Estimated by a model fitted to DFT

At the ML-predicted r2SCAN+rVV10 level, a NiB(110)/W5Si3(100) stack shows a separation work of 3.4 J m-2.
At the ML-predicted r2SCAN+rVV10 level, a HoHg(110)/SiO2(001) (P41212) stack (remark: this method failed a lab check: work of separation) shows a separation work of 2.67 J m-2.
According to ML-predicted r2SCAN+rVV10, I4/mcm W2B(001) on I4/m Hf5Te4(110) has a separation work of 2.41 J m-2.
According to ML-predicted r2SCAN+rVV10, a CaAg(001)/SnO2(100) stack (remark: this method failed a lab check: work of separation) has a separation work of 2.17 J m-2.
At the ML-predicted r2SCAN+rVV10 level, a Ni3Si(110)/MgO(100) stack (remark: this method failed a lab check: work of separation) shows a separation work of 1.57 J m-2.
At the ML-predicted r2SCAN+rVV10 level, a CoSi2(110)/Mo3B2(100) stack shows a separation work of 4.24 J m-2.
According to ML-predicted r2SCAN+rVV10, a RhTe(10-11)/NaCl(100) stack (remark: this method failed a lab check: work of separation) has a separation work of 0.33 J m-2.
At the ML-predicted r2SCAN+rVV10 level, Immm RbO(011) on R-3m RbLuO2(10-14) shows a separation work of 0.34 J m-2.